Approximate values: calculated results with some random noise added.

Note that the approximate r2SCAN+rVV10 with HSE06 band edges valence band lineup (bottom layer measured from the top layer) for a vertical WTeS/PdS<sub>2</sub> heterostructure of monolayers (remark: this method failed a lab check: barrier for holes) is about -0.27 eV.
For GeI2 on HfNBr (remark: this method failed a lab check: barrier for holes), approximate r2SCAN+rVV10 with HSE06 band edges gives the valence band lineup (bottom layer measured from the top layer) as about -0.63 eV.
We report the approximate r2SCAN+rVV10 with HSE06 band edges valence band lineup (bottom layer measured from the top layer) for a vertical MoO<sub>3</sub>/MgAl<sub>2</sub>S<sub>4</sub> heterostructure of monolayers (remark: unreliable, as it has next to no gap; this method failed a lab check: barrier for holes) as about 1.72 eV.
In approximate r2SCAN+rVV10 with HSE06 band edges, the valence band lineup (bottom layer measured from the top layer) associated with a vertical GeH/SiH heterostructure of monolayers (remark: this method failed a lab check: barrier for holes) is about -0.26 eV.
Evaluating the valence band lineup (bottom layer measured from the top layer) for a vertical SnS<sub>2</sub>/In2Se3-tet heterostructure of monolayers (remark: this method failed a lab check: barrier for holes) with approximate r2SCAN+rVV10 with HSE06 band edges gives about 1.66 eV.
The approximate r2SCAN+rVV10 with HSE06 band edges functional places the valence band lineup (bottom layer measured from the top layer) for a vertical HfSeS/InSe heterostructure of monolayers (remark: this method failed a lab check: barrier for holes) at about 0.17 eV.
Estimated valence band lineup (bottom layer measured from the top layer) for GaTe on BiTeI (remark: this method failed a lab check: barrier for holes) (approximate r2SCAN+rVV10 with HSE06 band edges): about -0.4 eV.
Next is a vertical Mo<sub>0.5</sub>W<sub>0.5</sub>Te<sub>2</sub>/PtSSe heterostructure of monolayers (remark: this method failed a lab check: barrier for holes), where approximate r2SCAN+rVV10 with HSE06 band edges puts the valence band lineup (bottom layer measured from the top layer) at -1.14 eV.
The value we adopt for the approximate r2SCAN+rVV10 with HSE06 band edges valence band lineup (bottom layer measured from the top layer) of a vertical PtSSe/PtSe<sub>2</sub> heterostructure of monolayers (remark: this method failed a lab check: barrier for holes) is 0.27 eV.
When ScOBr on In2Se3-tet (remark: this method failed a lab check: barrier for holes) is treated with approximate r2SCAN+rVV10 with HSE06 band edges, the valence band lineup (bottom layer measured from the top layer) is 2.33 eV.
Method: approximate r2SCAN+rVV10 with HSE06 band edges; property: valence band lineup (bottom layer measured from the top layer); structure: a vertical PtSeS/SnS heterostructure of monolayers (remark: this method failed a lab check: barrier for holes); value: 1.12 eV.
With exchange and correlation described by approximate r2SCAN+rVV10 with HSE06 band edges, the valence band lineup (bottom layer measured from the top layer) for a vertical MoTe<sub>2</sub>/PtSeTe heterostructure of monolayers (remark: this method failed a lab check: barrier for holes) is about 0.2 eV.
Within approximate r2SCAN+rVV10 with HSE06 band edges, the valence band lineup (bottom layer measured from the top layer) for a vertical WSi<sub>2</sub>N<sub>4</sub>/MoSeS heterostructure of monolayers (remark: this method failed a lab check: barrier for holes) comes to about -0.22 eV.
Approximate r2SCAN+rVV10 with HSE06 band edges puts the valence band lineup (bottom layer measured from the top layer) for SnS on GeS (remark: this method failed a lab check: barrier for holes) at about -0.8 eV.
Note on a vertical BiTeBr/WSe<sub>2</sub> heterostructure of monolayers (remark: unreliable, as it has next to no gap; this method failed a lab check: barrier for holes): valence band lineup (bottom layer measured from the top layer) with approximate r2SCAN+rVV10 with HSE06 band edges is about 1.66 eV.
